A fitted model's guesses for real and hypothetical materials (not calculations)

RbNa2ScO3 (space group R-3); ML-r2SCAN; average lattice thermal conductivity κ_L at 300 K without isotope scattering (Boltzmann transport equation, r2SCAN) 4 W/(m·K)
RbCeS₂(10-17) slab (space group R-3m); ML-r2SCAN+rVV10; surface energy 0.6 J m⁻²
ZrCu4Cd (space group F-43m); ML-r2SCAN; estimated E_gap 0.0 eV
junction between PbTiO₃ and K₀.₅Na₀.₅SbO₃, (001) orientation, at the in-plane lattice constant of Ba₀.₅Ca₀.₅TiO₃; an ML model of a dielectric-dependent hybrid + spin-orbit coupling (remark: this method failed a lab check); barrier height for holes going from PbTiO₃ to K₀.₅Na₀.₅SbO₃ 1.9 eV
Ba2HoNbO6 (space group Fm-3m); ML-r2SCAN (remark: without LO-TO splitting); highest phonon wavenumber at q = 0 (without LO–TO splitting) 815 cm^-1
interface between Sr₃Ti and Al₂O₃; ML-r2SCAN (remark: a learned potential made the glass; this method failed a lab check); eWF 3.3 eV
BaRa3Sr2Ti6O18 (space group I4mm), O migration by the vacancy mechanism, charge: -2, path: the easiest; ML-r2SCAN on a learned potential's paths; migration barrier 0.6 eV
Sr₃CaSn₁₂ (space group P4/mmm), Sr_Sn + Sn_Sr antisite pair, charge: 0; ML-r2SCAN; formation energy of a close antisite pair 0.5 eV
junction between NaNbO₃ and La₀.₅Y₀.₅ScO₃, (001) orientation, at the in-plane lattice constant of LaScO₃; an ML model of a dielectric-dependent hybrid + spin-orbit coupling (remark: this method failed a lab check); barrier height for holes going from NaNbO₃ to La₀.₅Y₀.₅ScO₃ 0.3 eV
magnesium ferrite(001) slab (space group P4₁22); ML-r2SCAN; surface energy 1.4 J m⁻²
Mg3MoB8 (space group P6/mmm); ML-r2SCAN; bulk resistivity at room temperature 15 micro-ohm cm
Si2Sn6Sb2Se8O9 (space group R32); ML-HSE06; estimated E_gap 1.9 eV
Sr₂Y₆AsTe₇ (space group Fm-3m); ML-PBEsol; estimated E_gap 0.0 eV
Os₂P₃ (space group Pbcn), P-site In (InP); ML-DD-RSH-CAM (remark: further charges may be stable); (0/-) CTL above the VBM 0.1 eV
strontium gallate (space group Cmcm); ML-r2SCAN; ion-clamped dielectric constant (r²SCAN) 4.0
Rb₂HgS₂ (space group Pbam); ML-r2SCAN+rVV10; compression modulus 19 GPa
Ta₆Nb₈MoW₇ (space group C2/m); ML-r2SCAN; E_f -0.1 eV per atom
Cs₈Na₃TaCr₂Sn₂Se₁₄ (space group C2/m); ML-r2SCAN+rVV10; electron effective mass m* 6 m_e
Sb₁₄O₁₆(SO₄)₅ (space group C2); ML-HSE06; estimated E_gap 4.1 eV
Al0.1875Ga0.8125As/In0.4375Al0.5625Sb on InAs0.5625Sb0.4375(110); ML-HSE06 + spin-orbit coupling (remark: this method failed a lab check); barrier height for electrons going from Al₀.₁₈₇₅Ga₀.₈₁₂₅As to In₀.₄₃₇₅Al₀.₅₆₂₅Sb 1.4 eV
Zr₇Ti₂O₉ (space group P-62m); ML-r2SCAN; shear modulus μ 131 GPa
CrNiFeSi (space group C2/m); ML-r2SCAN; compression modulus 180 GPa
1L MoTe₂–Sc₀.₈Y₀.₂O₁.₅ interface; ML-r2SCAN with hybrid band edges (remark: a learned potential made the glass; this method failed a lab check); conduction-edge offset (Sc₀.₈Y₀.₂O₁.₅ relative to MoTe₂) 2.5 eV
interface between Fe₃Ca and HfO₂, with 2 interfacial O atoms per nm²; ML-r2SCAN (remark: a learned potential made the glass); work per unit area to separate the interface without relaxation 2.9 J m⁻²